Estimates, from a fitted model

# ML-estimated volume per atom [Å³/atom]; ML-estimated bulk modulus K [GPa]; ML-estimated Debye temperature [kelvin]
Ir5KO8 is 11.7 220 346
H6PdC4N2F2 is 10.3 13 255
Tm0.95Eu0.05H3O3 is 8.5 76 407
BaBr1.8Cl0.2O6 is 17.3 29 227
Br3(FeO2)2 is 19.6 28 216
Ga4O9Sr3 is 14.6 90 384
Cu8Ge5N8O4Se16 is 21 27 209
CsF5NaOTa (Pna2_1, no. 33) is 17.3 24 212
Al2Cs2Sb3 is 37 20 158
Ge10Ir4Sc5 is 17.1 140 293
C3NaY4 is 21 64 307
Er2O12Se3 is 14.6 57 309
NaBi3O5 is 16.8 39 219
Al4Cl16Co11P4 (C2/m, no. 12) is 19.6 30 252
BaClLaO6Se2 (P-1, no. 2) is 17.6 49 270
Cs2SiGd2GeN2O12 (P-1) is 15.3 57 300
Br7O7Re3 is 24 13 140
Ag3SbTe3 is 28 25 111
CoF6Tb is 13.8 30 302
Cr3Cu0.01Ag1.99SbS8 is 19.2 74 264
Cs3WS5C5O2Cl5 is 26 10 141
Zn3Cr2SiO11 is 13.1 67 401
As6Co7H4O24 is 11.6 78 396
ClGeS2Sb is 26 22 194